Machine-learning estimates, not calculations

[ML-predicted HSE06] silicon, complex of Ta on the Si site and a F interstitial: binding energy of the pair in charge state +2 = 0.1 eV
[ML-HSE06] zircon, ZrSiO4, Al on Si's site next to Ga on Zr's site: association energy for Al_Si(0) + Ga_Zr(0) → Al_Si–Ga_Zr(0) = 0.93 eV